Estimates, from a fitted model

# ML-estimated hardness [HV]; ML-estimated formation energy [eV/atom]; ML-estimated compression modulus [GPa]
Cr₃Fe₀.₀₃Co₃.₉₇Ga: 681 -0.09 203
Nd₀.₀₂Gd₂.₉₈Sc₁.₉₉₄Cr₀.₀₀₆Ga₃O₁₂: 1200 -3.29 161
lithium hexaboride (LiB₆): 2800 -0.25 155
CuSi₂: 900 0.00 112
PtIn: 450 -0.55 138
Pd₀.₉₆Pt₀.₀₂Bi₀.₈₆₇Sb₀.₁₅₃Ag₀.₀₃Se₀.₉₄S₀.₀₂ (P2₁3, #198): 320 -0.40 84
Yb₅Eu₃O₁₂: 900 -3.64 145
BaNi₂Ge₀.₄₃Sn₀.₅₇Se₄: 320 -0.83 47.3
Ni₇S₁₂Si: 578 -0.51 91
Ag₂Se₅ (P2₁2₁2₁, #19): 110 -0.04 27.1
Te0.4MoSe1.6: 320 -0.68 46.8
Mg₀.₀₄Ni₀.₄Fe₀.₄Cr₀.₁₆: 220 -0.05 156
P₃I₂: 180 -0.08 16.8
Ti₀.₈V₀.₂C: 3300 -0.88 250
cobalt(III) oxide (Co₂O₃) (Fdd2, #43): 1600 -1.24 223
germanium carbide (GeC): 2500 0.12 198
P6/mmm NaBi2: 71 -0.24 33.0
SmAl₀.₅₅Ge₀.₉₆Ga₀.₅: 380 -0.72 81
FeZrO₂: 900 -2.59 154
Ta₀.₄₈Mn₂.₅₂: 800 -0.09 142
PtZrWC₃ (Fm3̄m, #225): 1500 -0.33 286
EuLa₀.₉₂Nd₀.₀₈CuS₃: 230 -1.97 60
Nb2Mn2C3: 1200 -0.43 226
YNaP₂S₆: 230 -1.10 33.8